Q: What does ML-r2SCAN+rVV10 with HSE06 band edges give for WSSe monolayer (S side down) supported on NiTe2 (remark: this method failed a lab check)?
A: The electron barrier is 0.6 eV.

Task: estimate the ML-r2SCAN+rVV10 result for Pt3Sn(111) deposited on ZnGa2O4(001) (spinel structure) (remark: this method failed a lab check).
Answer: work of separation 1.2 J/m²

Task: estimate the ML-r2SCAN meta-GGA result for La2Zr3O9 (C2/m).
Answer: mean lattice thermal conductivity with one isotope of each element at 300 K by the Boltzmann equation in r2SCAN 4 W/(m K)

Task: estimate the ML-HSE06 hybrid DFT result for the point defect Li_Sr in Sc2SrTe4 (P42/mnm, #136) (remark: further charges may be stable).
Answer: transition level above valence band (0/-1) 0.0 eV

Task: estimate the ML-HSE06 + SOC result for In0.625Al0.3125Ga0.0625P/GaAs0.625P0.375 on GaAs(110) (remark: this method failed a lab check).
Answer: hole barrier from the first layer into the second -0.4 eV

Task: estimate the ML-r2SCAN meta-GGA result for YBiAg2S4 (P2/m, #10).
Answer: static dielectric constant 54

Task: estimate the ML-r2SCAN meta-GGA result for Co80Hf10Zr10 metallic glass (remark: a learned potential made the glass).
Answer: formation energy 0.0 eV/atom

Task: estimate the ML model of a learned potential result for amorphous 61.1SiO2-19.8Sc2O3-19.2MgO (mol%).
Answer: density 2.8 g/cm³